These calculated values have been blurred a little, so none is exact

Si2N2O [Cmc2_1, no. 36], boron atom occupying a silicon lattice site next to a phosphorus atom occupying a silicon lattice site (B_Si–P_Si) by approximate HSE06 → (2−/0) thermodynamic transition level below the conduction band edge 0.68 eV
4H-SiC [P63mc], Al on Si's site next to B on Si's site by approximate HSE06 → (2−/−) thermodynamic transition level below the conduction band edge 2.44 eV
indium gallium zinc oxide (InGaZnO4) [P2/m, no. 10], tin atom occupying an indium lattice site next to an oxygen self-interstitial (Sn_In–O_i), ordered alloy structure by approximate HSE06 → (+/2+) thermodynamic transition level below the conduction band edge 3 eV
β-Ga2O3 [C2/m], In on Ga's site next to Li on Ga's site by approximate HSE06 → (−/0) thermodynamic transition level below the conduction band edge 3.18 eV
gallium nitride (GaN), vacancy on the nitrogen sublattice (V_N) by approximate HSE06 → (+/3+) thermodynamic transition level below the conduction band edge 2.73 eV
wurtzite AlN [P63mc], Ga on Al's site next to Li on Al's site by approximate HSE06 → (−/0) thermodynamic transition level below the conduction band edge 5.08 eV
tetragonal rutile SnO2, gallium atom occupying a tin lattice site next to a zinc atom occupying a tin lattice site (Ga_Sn–Zn_Sn) by approximate HSE06 → (3−/2−) thermodynamic transition level below the conduction band edge 0.55 eV
rhombohedral LaAlO3, hafnium atom occupying an aluminum lattice site next to a vacancy on the oxygen sublattice (Hf_Al–V_O) by approximate HSE06 → donor ionization energy (0/+) 0.8 eV
antiferrodistortive SrTiO3, aluminum atom occupying a titanium lattice site next to a fluorine atom occupying an oxygen lattice site (Al_Ti–F_O) by approximate HSE06 (remark: sensitive to the host's soft mode; the perfect host can distort, which the reference lacks) → donor ionization energy (0/+) 3.07 eV
monoclinic ZrO2 [P2_1/c, no. 14], barium atom occupying a zirconium lattice site (Ba_Zr) by approximate HSE06 (remark: the host may rearrange around Ba_Zr(+1); a lower state of Ba_Zr(+1) may be missing; the host may rearrange around Ba_Zr(0)) → donor ionization energy (0/+) 4.69 eV
h-BN [P6_3/mmc, no. 194], beryllium atom occupying a boron lattice site next to a carbon atom occupying a nitrogen lattice site (Be_B–C_N) by approximate HSE06 → (2−/−) thermodynamic transition level below the conduction band edge 2.1 eV
hafnon (HfSiO4), fluorine atom occupying an oxygen lattice site next to a lanthanum atom occupying a hafnium lattice site (F_O–La_Hf) by approximate HSE06 (remark: the host may rearrange around F_O–La_Hf(-2)) → (2−/0) thermodynamic transition level below the conduction band edge 1.47 eV